Estimates, from a fitted model

For each compound: ML-estimated Debye temperature θ_D [K]; ML-estimated volume per atom [Å³ per atom]
P21/c SrHCSO5: 339, 12.59
CrGaFe1.21Co0.79: 417, 12.11
KCoAs: 216, 24.1
K0.9Rb0.1MnF3: 410, 14.92
HoAuCu4: 269, 14.75
NdFe1.8Co0.2Si2: 437, 15.90
PtCo2In2: 270, 16.27
V2Cu2As2OF2: 292, 13.07
Ge3W2Cl24: 147, 28.2
K3P20: 263, 23.6
Cr2O: 537, 10.61
MgAsO: 401, 15.79
Ba2Mn(PO4)2·2H2O: 350, 11.75
Zr5Ge4: 379, 18.92
InNbTa: 273, 18.99
ZnP: 380, 17.48
ScTa10Ga4Fe6Ge8: 367, 15.16
Rb9Na2C4N9: 214, 20.8
Fe5GeP: 406, 11.98
Sr2CdSb2: 211, 33.1
TbCuB: 329, 15.48
P6_3/mmc Ta1.18Mn1.82: 359, 13.73
YMn6Sn4.4Ge1.6: 317, 17.52
Zn2Os2O7: 476, 10.94
V2SnN: 355, 13.23
Bi2Ni3O2: 184, 15.61
Fe2Ge0.9Si0.1C: 452, 10.69
HoGePt3: 235, 17.36
Ba0.9Ca0.1Co2Si2: 341, 18.46
Na0.8Cu0.2NbS2: 349, 18.03
B13N1.88As0.12: 1278, 7.22
Ba4P2O9: 327, 16.16